Fm-3m TaN0.846P0.094 is described by an ML-estimated stiffness coefficient C11 of 729 GPa.